- amorphous B47Si39Ba14 oxynitride with 50% N: ML-r²SCAN+rVV10 (remark: a learned potential made the glass) mass density (ρ) 2.9 g/cm^3
- Ta7Fe7Ni3Ru14Pt5 (space group P4/mmm): ML-DFT-r2SCAN ΔH_f -0.3 eV/atom
- YCu5 (space group P6/mmm), (10-10) surface: ML-RPBE RPBE adsorption energy of C 2.4 eV
- Rb2MgCl4 (space group Pnma): ML-DFT-r2SCAN electronic contribution to the dielectric constant from r2SCAN 2.3
- ZrRhRuGe (space group F-43m), rhodium–ruthenium anti-site defect pair, charge: 0: ML-DFT-r2SCAN swap energy ΔE_swap for two nearby atoms -0.3 eV
- Na5(AsO4)Se (space group P4/nmm): ML-DFT-r2SCAN average electron effective mass 0.4 mₑ
- melt-quenched amorphous La-B-Al-O (cation ratio La:B:Al = 44:43:13): ML-r²SCAN+rVV10 (remark: a learned potential made the glass) tensile modulus 74 GPa
- Ag5InF8 (space group I-4), (1 0 3) surface plane, from the bulk band edges: ML-DFT-HSE06 ionization energy 7.4 eV
- amorphous As37Ge30Te33: ML-r²SCAN+rVV10 (remark: a learned potential made the glass) E_form 0.1 eV/atom
- Ho2CoGe6 (space group Cmce): ML-DFT-r2SCAN orientation-averaged linear expansion coefficient α(300 K) 12 ppm/°C
- largely disordered MgHf on amorphous HfO2 with 2 O/nm² between them: ML-DFT-r2SCAN (remark: a learned potential made the glass) unrelaxed W_ad 3.5 J/m^2
- manganese (space group I-43m), dilute limit of S doping: ML-DFT-r2SCAN enthalpy of dissolution of the solute from its elemental form -0.6 eV
- K3Mg2MnF9 (space group P-3m1): ML-r²SCAN+U hole effective mass 18 mₑ
- MnIBr (space group P21/c): ML-DFT-HSE06 estimated band gap 3.9 eV
- melt-quenched amorphous AlLaHfON (28.3 at.% Al, 6.8 at.% La, 4.8 at.% Hf, 55.9 at.% O and 4.2 at.% N): ML-DFT-r2SCAN (remark: a learned potential made the glass) ε(0) 13
- Ti3CAu (space group Cmcm), (1 3 0) surface plane: ML-RPBE RPBE adsorption energy of O -2.8 eV
- P63/mmc Zr(0001) on Pnma CaSnO3(010): ML-r²SCAN+rVV10 with HSE06 band edges (remark: this method failed a lab check) n-type Schottky barrier height 0.2 eV
- Cs2RbAu3F12 (space group R-3): ML-DFT-r2SCAN average electron effective mass 16 mₑ
- C11H4O3S2 (space group P-3): ML-r²SCAN+rVV10 average electron effective mass 4 mₑ
- SrHf0.5Ti0.5O3/Ba0.5Ca0.5TiO3 on La0.5Bi0.5In0.5Y0.5O3(001): an ML model of a dielectric-dependent hybrid + spin-orbit coupling (remark: this method failed a lab check) valence band lineup (SrHf0.5Ti0.5O3 measured from Ba0.5Ca0.5TiO3) -0.4 eV
- VTa2Ge (space group Fm-3m), (111) surface: ML-r²SCAN+rVV10 WF 4.4 eV
- Hf2V3Ge4 (space group P21/c): ML-DFT-r2SCAN free-carrier plasma frequency 2.4 eV
- Zr2Pt9Au (space group Cm): ML-DFT-r2SCAN free-carrier plasma frequency 3.5 eV
- IrO2(110)/1L-ZrSe3 junction: ML-r²SCAN+rVV10 with HSE06 band edges (remark: this method failed a lab check) n-type Schottky barrier height 0.4 eV